These calculated values have been blurred a little, so none is exact

Ti on Hf's site next to a vacancy of Hf in HfO2 in Pca21 was studied in approximate DFT-HSE06 (remark: Ti_Hf–v_Hf(-5) may not be converged; Ti_Hf–v_Hf can rearrange into a lower defect; v_Hf(-4) may not be converged; v_Hf can rearrange into a lower defect), where its pair binding energy (energy released on pairing) for (Ti_Hf–V_Hf)′′′′′ from Ti_Hf′ + V_Hf′′′′ equals -0.08 eV.